None of the values below was calculated or measured; each is a machine-learned estimate of what the named method would yield. Some random noise has been added.

ML-HSE E_b for neutral pair from neutral constituents (> 0 is attractive) for a nearest-neighbor Cu_{i}–Pd_{i} pair in Si: about 0.25 eV.
In this work, the binding energy of the complex (neutral pair from neutral constituents, positive if bound) for Pd on Ge's site next to interstitial Mn in zinc-blende SiGe (F-43m, an ordered alloy) at the ML-HSE level is 2.0 eV.
Going by ML-HSE, the capture energy (drop in energy on adding one neutral interstitial to the neutral cluster) for the vacancy-dopant cluster Se3V in Ge (germanium) with one Hf atom in an interstitial position attached should be about 2.69 eV.
Q: What is the ML-HSE binding energy of the complex (neutral defects, energy cost of separating the pair) for the (Cd_Si–Mo_Si) defect complex in silicon (Si)? A: -0.1 eV.
Using ML-HSE, we find that the E_b (positive means attraction) for neutral pair from neutral constituents for a complex of a missing germanium atom and an interstitial palladium atom in zinc-blende SiGe (ordered mixed crystal) is 3.4 eV.
Using ML-HSE, we find that the total complex binding energy (summed formation energies of the neutral constituents minus that of the neutral cluster) for a single SeB2V defect in diamond-cubic Ge is about 2.2 eV.
Density functional theory with ML-HSE puts the incremental binding energy (separate cluster and interstitial minus the combined complex, all neutral) for Si containing a single Ru interstitial attached to a monovacancy with four Al substituted in its first shell at 2.44 eV.
According to ML-HSE, the binding energy E_b for neutral pair from neutral constituents (energy cost of separating the pair) for a Mo–Ni defect pair (Mo_i–Ni_Ge) in diamond-cubic germanium equals about 1.9 eV.
This section concerns a defect pair of a Pd interstitial defect and an As-on-Ge substitution in zincblende SiGe (ordered arrangement of the alloy atoms), whose binding energy for neutral defects (positive if bound) in ML-HSE is 0.3 eV.
Based on ML-HSE, the cumulative binding energy for a complex of one vacancy and three Ga and one Sb on adjoining lattice sites in α-Ge (remark: all defects neutral) is estimated at 3.2 eV.
For a Li_Ge-Mn_Ge pair in zincblende SiGe (F4̄3m, long-range-ordered alloy), ML-HSE gives the E_bind (neutral defects, isolated defects minus complex) as 1.09 eV.
At the ML-HSE level, the association energy (neutral pair from neutral constituents, positive = bound) for Co on the Si site adjacent to B on the Si site in zinc blende Si₀.₅Ge₀.₅ (atomically ordered alloy) is -0.20 eV.
With ML-HSE, the binding energy of the complex (energy released on pairing) for neutral defects for the (Cl_i–Al_Ge) defect complex in α-Ge is about 1.09 eV.
Method: ML-HSE; property: vacancy-dopant cluster binding energy (amount by which the neutral cluster lies below all its isolated neutral parts); structure: a monovacancy with two N and two C substituted in its first shell in diamond-cubic Ge (Fd-3m); value: about 3.67 eV.
If you need the association energy (neutral defects, energy cost of separating the pair) for Hf on Si's site next to Ta on Si's site in diamond cubic Si (Fd-3m), ML-HSE gives 2.4 eV.
